* FeSrBF8 (P1, no. 1), V_F center: ML-r²SCAN with HSE06 band edges (remark: further charges may be stable) transition level above valence band (+1/0) 4.27 eV
* Zr3Au2 (R-3m), (10-17) surface: ML-r2SCAN surface energy 1.50 J/m2
* Sr0.5Ba0.5ZrO3/BiScO3 (substrate: GdScO3(001)): an ML model of a dielectric-dependent hybrid + SOC (remark: this method failed a lab check) electron barrier from the first layer into the second -0.65 eV
* amorphous Si67Y20Mo13 oxide: ML-r²SCAN+rVV10 (remark: a learned potential made the glass) Young's modulus 68 GPa
* Cr4O7 (P-1, no. 2), O/Cr site exchange, charge: 0: ML-r²SCAN+U energy to exchange two nearby atoms 7.84 eV
* non-crystalline Al22P16Sb24Zr38: ML-r²SCAN with HSE06's shift (remark: a learned potential made the glass; this method failed a lab check) predicted Tauc gap 2.20 eV
* non-crystalline Hf0.44Y0.32Ta0.19W0.05O1.985: ML-r²SCAN+rVV10 (remark: a learned potential made the glass) density 7.79 g/cm³
* SnMgF6 (R-3, no. 148): an ML model of an optimally tuned hybrid predicted band gap 10.97 eV
* a-TmTaO4/GaN heterojunction: ML-r²SCAN with hybrid band edges (remark: a learned potential made the glass; this method failed a lab check; 4f levels left out) electron barrier 1.60 eV
* P6/mmm YSi2(10-11) on P21/c La2SiO5(010): ML-r²SCAN+rVV10 with HSE06 band edges (remark: this method failed a lab check) electron barrier 2.23 eV
* SrSnAs2O8 (C2/m, no. 12), Sr/Sn site exchange, charge: 0: ML-r2SCAN energy to exchange two nearby atoms 4.62 eV
* tetragonal Bi2O2Te(112)/orthorhombic OsAs2(010) junction: ML-r²SCAN+rVV10 with HSE06 band edges valence offset (film less substrate) 0.50 eV
* AgGePO4 (I-4, no. 82): ML-r²SCAN+U bulk modulus 40.4 GPa
* TiHf2O6 (C2/m, no. 12): ML-r2SCAN hole mass 1.85 m_e
* Al31BN32 (P-43m, no. 215), temperature: 300: ML-r2SCAN mean lattice thermal conductivity with one isotope of each element at 300 K by the Boltzmann equation in r2SCAN 120 W/(m K)
* Be2GaSi2N5 (C2221): ML-PBEsol predicted band gap 4.06 eV
* Se6H8V2O4 (P-1, no. 2): ML-r²SCAN+rVV10 hole mass 3.5 m_e
* a-MgO0.86P0.1/Si heterojunction: ML-r²SCAN with hybrid band edges (remark: a learned potential made the glass; this method failed a lab check) electron barrier 1.17 eV
* 1T-TaS2/single-layer MoSe2 junction: ML-r²SCAN+rVV10 unrelaxed work of separation 0.34 J/m²
* Ta(110)/corundum-structured In2O3(01−12) stack: ML-r²SCAN+rVV10 with HSE06 band edges electron barrier -0.66 eV
* Zn2MnSc8(010) surface (C2/m, no. 12): ML-r2SCAN surface energy 1.38 J/m2
* Cu2SiHgBi2Sb14Te28 (P-1, no. 2): ML-r²SCAN+rVV10, quasi-harmonic to first order mean linear thermal expansion at 300 K by r2SCAN 15.8 10⁻⁶/K
* trigonal Ta2C(01-11)/rhombohedral Bi2GeTe4(0001) interface: ML-r²SCAN+rVV10 with HSE06 band edges (remark: this method failed a lab check) electron barrier -0.42 eV
* Er2Sr2O5 (I4132, no. 214): ML-r2SCAN static permittivity 12.7
* Cu2Co3Cr3Ti2Sr3P10 (Pm, no. 6): ML-rev-vdW-DF2 predicted band gap 0.00 eV
* GaIrTh(001) surface (Pnma, no. 62): ML-r2SCAN surface energy 1.52 J/m2
* Al4Sc3Mg9 (P63/mmc, no. 194): ML-PBEsol energy of formation -0.13 eV/atom
* Nb8Fe3NiO24 (P2, no. 3): ML-r²SCAN+U (remark: without LO-TO splitting) top optical phonon 854 cm-1
* TlPb6BiNiSi6O21 (R-3): ML-r2SCAN predicted band gap 2.66 eV
* Ga2Sr2Ge (Fdd2, no. 43), gallium interstitial migration, path: the easiest: ML-r²SCAN on a learned potential's paths migration barrier 0.48 eV
* Rb4ZrO4 (P-1): ML-r2SCAN hole mass 10.3 m_e
* PbHfO3/KNbO3 (substrate: Sr0.5Ca0.5HfO3(001)): an ML model of a dielectric-dependent hybrid + SOC (remark: this method failed a lab check) electron barrier from the first layer into the second -1.14 eV